Output of a DFT surrogate

a-Ta0.74Y0.12La0.08Ga0.06O0.896N0.896 by ML-r²SCAN+rVV10 (remark: a learned potential made the glass) -> tensile modulus 128 GPa
amorphous Sb43Mg14Se43 by ML-r²SCAN+rVV10 (remark: a learned potential made the glass) -> tensile modulus 29.1 GPa
amorphous B47Ti36Sc17 oxide by ML-r²SCAN+rVV10 (remark: a learned potential made the glass) -> tensile modulus 85 GPa
a-(SiO2)0.667(P2O5)0.111(GeO2)0.222 by ML-r²SCAN+rVV10 (remark: a learned potential made the glass) -> tensile modulus 59 GPa
a-Si10B58C32 (at.%, ρ = 2.527 g/cm³) by ML-r²SCAN+rVV10 (remark: a learned potential made the glass) -> tensile modulus 308 GPa
a-(Ta2O5)0.299(SiO2)0.584(HfO2)0.117 by ML-r²SCAN+rVV10 (remark: a learned potential made the glass) -> tensile modulus 76 GPa
a-(In2O3)0.508(ZnO)0.413(Al2O3)0.079 by ML-r²SCAN+rVV10 (remark: a learned potential made the glass) -> tensile modulus 107 GPa
a-Si12As22Te66 by ML-r²SCAN+rVV10 (remark: a learned potential made the glass) -> tensile modulus 18.3 GPa